Compound; Space group; Method; Remark; Result
film of Sr2ZnN2(001) on AgCuS(110), coincidence cell 2; -; ML-r2SCAN+rVV10 with HSE06 band edges; -; valence-band edge of Sr2ZnN2 above that of AgCuS 0.31 eV
(112)-oriented Sc2Cu2Ga surface; Immm; an ML model of the study of adsorption in HSE06+D4 (starting from r2SCAN's structures); -; N adsorption energy (HSE06+D4) -1.82 eV
melt-quenched amorphous Si0.34Ta0.33La0.22Ti0.11O1.228N0.552; -; ML-DFT-r2SCAN; a learned potential made the glass; form. energy -2.50 eV per atom
Al(111)/LaPO4(001) (monazite structure) stack; -; ML-r2SCAN+rVV10; this method failed a lab check; reversible work per unit area to separate the interface into two free surfaces 0.64 J m-2